# Predictions of a model fitted to DFT for known or invented materials

We ran ML-r2SCAN+rVV10 on MgK$_6$Te$_4$ in #186 (calculated at 300 K) and found that its isotopically pure κ$_{ph}$ is 0.66 W m⁻¹ K⁻¹.
We ran ML-r²SCAN on TaNbGa6O14 in P-1 and found that its hole mass is 4.9 m_e.
When BaTe$_2$ (100) grown on NiAl (110) is calculated with ML-r2SCAN+rVV10 (remark: this method failed a lab check), the work of separation is 1.25 J/m2.
We ran ML-r2SCAN+rVV10 on La8SbAs5 in I41/amd and found that its ΔH$_f$ is -1.53 eV per atom.
When non-crystalline Hf–Al–Ti–O (26.5 at.% Hf, 3.7 at.% Al, 3.7 at.% Ti and 66 at.% O) is calculated with ML-r2SCAN with HSE06's shift (remark: a learned potential made the glass; this method failed a lab check), the predicted Tauc bandgap E$_g$ is 4.37 eV.
We ran ML-r2SCAN+rVV10 on WC (11$\bar{2}$0) grown on Rb$_2$Te (111) (remark: this method failed a lab check) and found that its work of separation is 0.80 J/m2.
When Hg7CdGa16O32 in P-43m is calculated with ML-r2SCAN+rVV10, the shear modulus μ is 53 GPa.
We ran ML-HSE06 on La on Hg's site in HgCdTe2 in P3m1 (remark: further charges may be stable) and found that its charge-state transition level (0/+) referenced to the VBM is 0.61 eV.
When BaO (100) grown on RhInSe₂ (101) (I4̄2d), fit 2 is calculated with ML-r2SCAN+rVV10 (remark: this method failed a lab check), the work of separation is 0.74 J/m2.
We ran ML-r²SCAN on PtNd$_2$SrO$_5$ (2 1 1) in #195 (from the bulk band edges) (remark: 4f levels left out) and found that its E$_{vac}$ − E$_{VBM}$ is 4.42 eV.
When a-ZrCoGaB (atomic ratio Zr:Co:Ga:B = 58:24:5:13) is calculated with ML-r²SCAN (remark: a learned potential made the glass), the energy of formation is -0.18 eV per atom.
When CuAu(101) on YAlO3(001) (orthorhombic perovskite structure) is calculated with ML-r2SCAN+rVV10 (remark: this method failed a lab check), the work of separation is 1.11 J/m2.